PdGeO$_{4}$(010) slab in No. 65, from the bulk band edges by ML-HSE06 hybrid DFT -> ionisation energy 8.7 eV
C$_{8}$H$_{10}$O$_{4}$(1$\bar{2}$1) slab in No. 2, from the bulk band edges by ML-HSE06 hybrid DFT -> ionisation energy 6.4 eV
K3Ca2BiO6 in C2/m, (10-1) surface, from the bulk band edges by ML-r2SCAN meta-GGA -> ionisation energy 4.5 eV
Y$_{3}$In$_{5}$Se$_{12}$(001) slab in No. 11, from the bulk band edges by ML-r2SCAN meta-GGA -> ionisation energy 6.2 eV
AlO(NO3) in P21, (101) surface, from the bulk band edges by ML-r2SCAN meta-GGA -> ionisation energy 8.6 eV
CaBe$_{2}$P$_{2}$(0001) slab in No. 164, from the bulk band edges by ML-r2SCAN meta-GGA -> ionisation energy 4.7 eV
NiAlF$_{5}$(110) slab in No. 63, from the bulk band edges by ML-r2SCAN+U -> ionisation energy 9.3 eV
CaScO(PO4) in C2/c, (100) surface, from the bulk band edges by ML-HSE06 hybrid DFT -> ionisation energy 7.7 eV
Lu2Zr2O7 in P-1, (001) surface, from the bulk band edges by ML-r2SCAN meta-GGA -> ionisation energy 6.6 eV
Ba$_{3}$Mn$_{7}$O$_{10}$(130) slab in No. 63, from the bulk band edges by ML-r2SCAN+U -> ionisation energy 3.0 eV
SrRuTeO6 in P312, (11-20) surface, from the bulk band edges by ML-r2SCAN meta-GGA -> ionisation energy 5.4 eV
Ca3GeO in Pnma, (001) surface, from the bulk band edges by ML-HSE06 hybrid DFT -> ionisation energy 1.8 eV
CsZnF3 in Pm-3m, (110) surface, from the bulk band edges by ML-HSE06 hybrid DFT -> ionisation energy 9.0 eV
Na2TlInF6 in R3, (10-14) surface, from the bulk band edges by ML-r2SCAN meta-GGA -> ionisation energy 6.9 eV
edenharterite (TlPbAs$_{3}$S$_{6}$), (331) slab, from the bulk band edges by ML-HSE06 hybrid DFT -> ionisation energy 6.1 eV
FeAsTe(001) slab in No. 14, from the bulk band edges by ML-r2SCAN meta-GGA -> ionisation energy 5.0 eV